# Approximate values from a learned model for materials that may not exist (not calculations)

Calculations on the (100) surface of InBiTe5 (I-4) with ML-r2SCAN yield a γ$_{surf}$ of 0.17 J m⁻². Calculations on Li$_5$Ni (C2/m) with ML-PBEsol yield a ΔH$_f$ of 0.03 eV per atom. Calculations on Cs3Ga2Ru2Rh3O14 (P63/mmc) with ML-r2SCAN yield an effective mass of holes of 6.1 m_e. Calculations on interstitial O in KScHBP2O9 (P-1) with ML-HSE06 (remark: further charges may be stable) yield a donor level (0/+) above E$_v$ of 1.57 eV. With ML-r2SCAN+rVV10, we obtain for CaSb2Te4 (R-3m) (temperature: 300) a directionally averaged lattice thermal conductivity κ$_l$ at 300 K for a monoisotopic composition (Peierls–Boltzmann equation, r2SCAN) of 1.92 W/m-K. With ML-r2SCAN+rVV10 with HSE06 band edges, we obtain for BaPdS$_2$ (010) covered by Ti$_2$C (100) (remark: this method failed a lab check) an n-type SBH of -0.01 eV. With ML-r2SCAN+rVV10 with HSE06 band edges, we obtain for PbS (111) on a GaAs (100) substrate a valence band offset E$_v$(PbS) − E$_v$(GaAs) of -0.25 eV. Calculations on YScO$_3$ (100) covered by NbSb$_2$ (20$\bar{1}$) with ML-r2SCAN+rVV10 with HSE06 band edges (remark: this method failed a lab check) yield an n-type SBH of 2.76 eV. With ML-r2SCAN, we obtain for ZnSi2Ni3O8 (Amm2) a modulus of rigidity of 76 GPa. Calculations on PbY2O5 (P21/c) with an ML model of an optimally tuned hybrid with spin-orbit coupling yield an estimated energy gap of 3.28 eV. With ML-HSE06, we obtain for the (10-1) surface of CaBi2SiO6 (P21/c) (from the bulk band edges) an IP of 5.98 eV. Calculations on ferroelectric orthorhombic HfO$_2$ (100) deposited on AlInP$_2$ (001) [zincblende (100)] with ML-r2SCAN+rVV10 (remark: this method failed a lab check) yield a work per unit area to separate the interface into two free surfaces of 0.80 J m⁻². Calculations on a substitutional copper impurity at the lanthanum site in LaAl$_3$C$_3$ (P$\bar{6}$m2) with ML-r2SCAN with HSE06 band edges (remark: further charges may be stable) yield a donor level (0/+) above E$_v$ of 0.11 eV. Calculations on non-crystalline Si$_3$C (2.513 g/cm3) with ML-r2SCAN (remark: a learned potential made the glass) yield a static relative permittivity ε$_r$ of 17.8. Calculations on the Y$_3$TeS$_2$ (100) surface (Pmma) with ML-r2SCAN yield a γ$_{surf}$ of 0.63 J m⁻². With ML-r2SCAN+rVV10 with HSE06 band edges, we obtain for Ba$_2$Bi$_2$O$_5$ (100) on an AgAlS$_2$ (110) substrate a valence band offset E$_v$(Ba$_2$Bi$_2$O$_5$) − E$_v$(AgAlS$_2$) of -0.27 eV. Calculations on a-Co-Ta-Fe-Pb (17 at.% Ta, 10 at.% Fe and 7 at.% Pb, balance Co) with ML-r2SCAN (remark: a learned potential made the glass) yield a ρ of 11.10 g/cm³. Calculations on PtSe2 (R-3m) with ML-HSE06 yield an electronic part of the relative permittivity (ε$_{el}$) of 13.1. Calculations on crystalline Mo$_3$TiC$_4$ deposited on a-HfSiO$_4$ with ML-r2SCAN (remark: a learned potential made the glass) yield an unrelaxed work of adhesion of 0.76 J m⁻². Calculations on non-crystalline SiAlON (24.8 at.% Si, 12.2 at.% Al, 53.6 at.% O and 9.5 at.% N) with ML-r2SCAN (remark: a learned potential made the glass) yield a static relative permittivity ε$_r$ of 5.69. Calculations on the La$_2$HfTiCuPd ($\bar{1}$11) surface (P1) with ML-r2SCAN yield a γ$_{surf}$ of 1.18 J m⁻². Calculations on Sc(0001) on Zr-ended SrZrO3(010) (orthorhombic perovskite structure) with ML-r2SCAN+rVV10 (remark: this method failed a lab check) yield a reversible work per unit area to separate the interface into two free surfaces of 2.14 J m⁻². Calculations on Hf and Sc on each other's sites in Sc3HfN (Pm-3m) (charge: 0) with ML-r2SCAN yield a defect formation energy E$_{form}$ of a closely spaced antisite pair of 0.50 eV. With ML-r2SCAN with HSE06 band edges, we obtain for a substitutional yttrium impurity at the terbium site in α-diterbium trisulfide (in the growth that favours it most) (remark: further charges may be stable) an energy of defect formation with the Fermi level at the gap centre of -0.02 eV.